## MgBe8Cd2Te7O4 in I-4
ML-r2SCAN+rVV10 results
estimated band gap: 2.16 eV

## AlPO4 (10−12) (berlinite type)–K (110) interface
ML-r2SCAN+rVV10 results
remark: this method failed a lab check
work of separation: 0.52 J/m²

## Mg4Ta2O9 in P-3c1, magnesium self-interstitial, at the chemical potential limit most favorable to the defect
ML-r2SCAN with HSE06 band edges results
remark: further charges may be stable
formation energy with Fermi level in mid gap: -0.61 eV

## Ca4MgSi2N6 in Fddd, carbon replacing nitrogen
ML-HSE06 hybrid DFT results
remark: further charges may be stable
transition level above valence band (+1/0): 0.07 eV